At the ML-r2SCAN level, Ag and Cd on each other's sites in wurtz-stannite Ag$_{2}$CdSiS$_{4}$ (charge: 0) shows an energy to exchange two nearby atoms of 0.23 eV. According to ML-r2SCAN, Au and P on each other's sites in Ba7Au4P (Cm) (charge: 0) has an energy to exchange two nearby atoms of -0.06 eV. At the ML-r2SCAN level, Au and Si on each other's sites in LaAu$_{2}$Si$_{2}$ (P4/nmm) (charge: 0) shows an energy to exchange two nearby atoms of 0.53 eV. At the ML-r2SCAN+rVV10 level, K and S on each other's sites in K$_{2}$TlTeS (P2$_{1}$/m) (charge: 0) shows an energy to exchange two nearby atoms of 2.56 eV. According to ML-r2SCAN, Ca and Ge on each other's sites in Ca$_{6}$Si$_{2}$Ge (Pmmm) (charge: 0) has an energy to exchange two nearby atoms of 4.16 eV. According to ML-r2SCAN, Nb and Ag on each other's sites in Nb$_{4}$AgC$_{2}$ (Cmcm) (charge: 0) has an energy to exchange two nearby atoms of 2.76 eV. At the ML-r2SCAN level, Ti and Zr on each other's sites in Zr3Ti2C5 (R-3m) (charge: 0) shows an energy to exchange two nearby atoms of 0.05 eV. According to ML-r2SCAN, Sc and Mn on each other's sites in Sc$_{10}$Mn$_{3}$TeC$_{6}$ (Pm$\bar{3}$m) (charge: 0) has an energy to exchange two nearby atoms of 1.92 eV.